Machine-learning estimates for materials that may not exist (not calculations):

tetragonal BaY2Zn3Sn3Au6S15 (No. 121), evaluated at temperature T = 300 K
functional: ML-DFT-r2SCAN
upper cut-off frequency enclosing 50% of the integrated spectral thermal conductivity κ(ω): 25.1 cm⁻¹

tetragonal Ba3Ge4Sb (No. 140)
functional: ML-DFT-r2SCAN
imaginary part of the interband dielectric function at 0.5 eV: 20.4

tetragonal ErBi2O4I (No. 123), evaluated at temperature T = 300 K
functional: ML-DFT-r2SCAN
tunnelling contribution as a percentage of thermal conductivity: 3.7

tetragonal Ho2YP2 (No. 127)
functional: ML-r²SCAN+rVV10
33 component of the elastic stiffness tensor in Voigt notation: 149 GPa

tetragonal Pd2CuAu9 (No. 123)
functional: ML-DFT-r2SCAN
formation enthalpy with spin-orbit coupling: -0.05 eV/atom

Ti6BiSbAuO (Cm)
functional: ML-DFT-r2SCAN
imaginary part of the interband dielectric function at 1 eV: 35.9

Bi25GaSe39 (P1)
functional: ML-DFT-r2SCAN
estimated derivative of the band gap with respect to ln V: 1.41 eV

hexagonal Hf6Ti3Nb2V (No. 194)
functional: ML-DFT-r2SCAN
minimum principal-axis bare plasma energy ħω_p,min: 1.98 eV

L12 HfIr3(111)/tetragonal CaO2(001) interface
functional: ML-r²SCAN+rVV10
d_min (film–substrate): 1.94 angstrom

Ba5AgAu2 (I4/mcm)
functional: ML-DFT-r2SCAN
11 component of the elastic stiffness tensor in Voigt notation: 30 GPa

orthorhombic Al3Mo10W2N20 (No. 38)
functional: ML-DFT-r2SCAN
total density of states (TDOS) at EF: 0.121 per eV per atom

Ba2MgSi2O7 (P-421m)
functional: ML-DFT-HSE06
clamped-ion polarisability: 15.9 Å³ per formula unit